Please note that all values here are machine-learned estimates of the indicated method's results, not actual calculations or measurements. Some random noise has been added.

The neutral-pair binding energy (positive when the pair is more stable than its separate neutral parts) that estimated HSE06 assigns to the nearest-neighbour pair of the Sb_Si substitutional defect and Br at a site normally held by Si in SiGe, ordered as zinc blende (the real alloy is random) is 0.59 eV.
For the Ru-on-Al substitution adjacent to substitutional As on the Al site in rhombohedral LaAlO3 (remark: all defects neutral), the binding energy at the estimated HSE06 level of theory is 1.1 eV.
Note on a dopant-vacancy complex of composition Te2In2V in Ge (Fd-3m): total complex binding energy (summed formation energies of the neutral constituents minus that of the neutral cluster) with estimated HSE06 is 6.35 eV.
Density functional theory with estimated r2SCAN+rVV10 puts the interfacial work of separation (both surfaces relaxed, impurity retained by the one that binds it more strongly) for the Mg(0001)/V-ended A15-type V3Si(001) boundary decorated with O impurities at 2.8e14 cm⁻² (remark: this method has passed no lab check, and failed one on pairs that react) at about 1.8 J/m².
For a system consisting of one Ru atom in an interstitial position and interstitial vanadium on neighbouring sites in TiO2 (P42/mnm), the estimated HSE06 binding energy (drop in energy from two distant neutral defects to one neutral pair) is about -0.40 eV.
Next is Sb on the Si sublattice at the Si(001) face beneath a layer of TaMoN (remark: an idealized interface), where estimated r2SCAN puts the dopant segregation energy (positive if the dopant prefers the semiconductor interior to every interface site) at about -1.0 eV.
For the Se_Si substitutional defect immediately neighbouring a single W atom replacing Si in SiGe, ordered as zinc blende (the real alloy is random), the binding energy (separated minus paired, all defects neutral) at the estimated HSE06 level of theory is 1.7 eV.
Based on estimated r2SCAN, the segregation energy (minimum dopant energy over interface sites minus its energy within the semiconductor) for the Cd/Si(001) heterointerface hosting an extra B atom between lattice sites (remark: an idealized interface) is estimated at -2.1 eV.
Modelling the Al(001)-on-SrVO3(110) (cubic perovskite structure) interface carrying 10.5 C atoms per square nanometre (remark: not checked against measurements) with estimated r2SCAN, one finds that the relaxed work of adhesion is 1.1 J/m².
The predicted segregation energy (dopant energy at the best interface site minus that inside the semiconductor) for Al at a site normally held by Si at the interface of amorphous Ta0.7La0.3O2.2 on Si(001) (remark: an idealized interface; a learned potential made the glass), using estimated r2SCAN, is -0.9 eV.
Density functional theory with estimated HSE06 puts the neutral-pair binding energy (positive when the pair is more stable than its separate neutral parts) for Li at an interstitial site and Ru at a site normally held by Hf side by side in monoclinic HfO2 at 4.91 eV.
